These calculated values have been blurred a little, so none is exact

α-Al2O3, N_O substitution next to Zn at an Al site / approximate HSE06 / transition level below conduction band (+2/0): 6.78 eV
β-Si3N4, H_i-H_i complex / approximate HSE06 / 0/-2 level below the conduction band minimum: 0.33 eV
zinc-blende CdTe, P_Te-P_Te complex / approximate HSE06 (remark: a lower state of P_Te–P_Te(+1) may be missing) / charge transition level (+2/+1) below the conduction band minimum: 1.04 eV
HfO2 (space group Pca21), C_O substitutional defect and one C atom in place of a host O atom side by side / approximate HSE06 (remark: the host may rearrange around C_O–C_O(+8); C_O–C_O(+8) may not be converged; the host may rearrange around C_O–C_O(+6); C_O–C_O(+6) may not be converged; a level of C_O–C_O may be missing) / E_C − ε(+8/+6): 4.84 eV
hafnon, HfSiO4, 1NN complex of an empty O lattice site with the V_O defect / approximate HSE06 / E_C − ε(0/-2): 0.59 eV
BN (space group F-43m), O_N substitutional defect and C occupying one B site on neighbouring sites / approximate HSE06 / +2/+1 transition level relative to the CBM (downward): 4.48 eV